Estimates, from a fitted model

ML-estimated forbidden gap [eV]
TaReO4 = 1.0
RbPSe2 = 2.0
Gd7Eu3BSb2S20 = 1.5
HgCuISe = 1.7
Cs2Hg2.7Cd0.3I8 = 2.5
CuIn4.99Ga0.01S8 = 1.3
BaCuSO = 1.5
beryllium arsenide = 1.3
K3PO3Se = 4.1
Cu0.1Zn0.9SeO3 = 3.4
Ni2PbO4 = 1.4
In7Se10 = 1.7
AgNd3S7Sn = 2.3
Ba0.95Sr0.05N6 = 4.7
Cd0.926Al0.0607Ga0.0053Te1.008 = 1.6
P2Te3 = 1.0
Ba3Al2TeO9 = 4.0
GaSe0.73Te0.27 = 1.8
Eu3V6O6N8 = 0.8
Ce0.63VCu0.37O4 = 2.2
LiPr0.8Dy0.2EuCl2O2 = 2.3
Ba2LiSbS4 = 2.4
CsAl0.25In0.75Cl4 = 4.9
KH2BrO = 5.9